## B2CCr8U(100) (space group Amm2, #38)
ML-RPBE results
ΔE_CO* (RPBE): -2.31 eV

## PdSnTi2(100) (space group Fm-3m, #225)
ML-r²SCAN results
surface energy γ: 1.53 J/m^2

## Si0.875Ge0.125/Cd0.1875Mg0.8125Se on Si(001)
ML-HSE06 with spin–orbit coupling results
remark: this method failed a lab check
valence band offset ΔEv (positive if lower in Cd0.1875Mg0.8125Se): 1.21 eV

## LaIr2/AlGaAs2(001) contact
ML-r2SCAN with HSE06 band edges results
remark: this method failed a lab check
φBn: 0.67 eV

## Ga2Na2Zn15 (space group R-3m, #166)
ML-r²SCAN results
ρ(300 K): 19.4 uOhm cm

## platinum (space group I41/amd, #141), Ag in dilute solid solution
ML-r²SCAN results
impurity solution energy relative to its pure element: 0.12 eV

## hafnium oxysulfide (space group P213, #198), F_{O}
ML-r2SCAN with HSE06 band edges results
remark: further charges may be stable
(+1/0) level relative to the valence band maximum: 3.81 eV

## magnesium bromide(0001) (space group P3m1, #156)
ML-r2SCAN+rVV10 results
ionization potential (IP): 7.58 eV

## Hf2Ga on O-terminated diamond(110)
ML-r2SCAN with HSE06 band edges results
remark: this method failed a lab check
φBn: 3.04 eV

## La3Se2F2 (space group R-3m), (0001) surface
ML-r²SCAN results
vacuum work function: 2.40 eV

## RuO2(101) grown on InP(110)
ML-r2SCAN+rVV10 results
remark: this method failed a lab check
work of interfacial separation: 1.20 J/m^2

## Ru4V3Zr (space group Pm-3m, #221), Zr–V exchange defect, charge: 0
ML-r²SCAN results
formation energy of a close antisite pair: -0.15 eV

## RhO2/β-Ga2O3(100) contact
ML-r2SCAN with HSE06 band edges results
remark: this method failed a lab check
φBn: 2.02 eV

## KTlFe2Br8 (space group P-1)
ML-r2SCAN+U results
estimated electronic band gap: 2.15 eV

## LiCdCl3 (space group C2/m), (001) surface
ML-r²SCAN results
ionization potential (IP): 8.14 eV

## RbScF4 (space group Cmc21), (131) surface
ML-r²SCAN results
surface energy γ: 0.44 J/m^2

## crystalline ZrN on amorphous SiO2
ML-r²SCAN results
remark: a learned potential made the glass; this method failed a lab check
effective workfunction Φ_eff: 3.12 eV

## Ca7Ga9LaZn3Zr (space group P-62m, #189), pair of Ca_Zr and Zr_Ca antisite defects, charge: 0
ML-r²SCAN results
formation energy of a close antisite pair: 0.48 eV

## Al2Hg2O7Pd (space group C2/m, #12)
ML-r²SCAN results
remark: without LO-TO splitting
highest Γ-point phonon frequency: 773 1/cm

## AlGaAs (31.25% Al)–MgS0.75Se0.125Te0.125 heterointerface on GaAs(001)
ML-HSE06 with spin–orbit coupling results
remark: this method failed a lab check
valence band offset ΔEv (positive if lower in MgS0.75Se0.125Te0.125): 1.41 eV

## Sr8RhGa2 (space group C2/m)
ML-r²SCAN results
ρ(300 K): 109 uOhm cm

## Br6Cs2Np (space group Fm-3m, #225)
ML-r2SCAN+rVV10 results
remark: without LO-TO splitting
highest Γ-point phonon frequency: 196 1/cm

## DyO7P2Rb (space group P21/c, #14)
ML-HSE06, on the structure from r2SCAN results
HSE06 electronic dielectric constant: 2.43

## CuPd2TaZn4 (space group Pbca, #61)
ML-r²SCAN results
ΔEf: -0.24 eV/atom

## titanium dioxide (space group P42/mnm, #136), Ta_{Ti}
ML-HSE results
remark: further charges may be stable
(+1/0) level relative to the valence band maximum: 3.22 eV

## FeLi2O4Ti (space group Cm, #8)
ML-r2SCAN+U results
ΔEf: -2.48 eV/atom

## Sc4PtAl (space group F-43m)
ML-GGA-PBEsol results
ρ(300 K): 249 uOhm cm

## NbAl2ReRh16 (space group I4/mmm)
ML-r²SCAN results
ρ(300 K): 21.8 uOhm cm

## F-43m InP(111)B on R3m InGaZnO4(11-20)
ML-r2SCAN+rVV10 with HSE06 band edges results
valence band offset ΔEv (positive if lower in InGaZnO4): 1.81 eV

## Sc2Sb/O-terminated diamond(001) contact
ML-r²SCAN results
interfacial energy γ: -5.90 J/m^2

## Cr3BO6 (space group Pnma), (101) surface
ML-r²SCAN results
surface energy γ: 1.83 J/m^2

## hafnium monoboride(041) (space group Cmcm, #63)
ML-r2SCAN+rVV10 results
surface energy γ: 3.05 J/m^2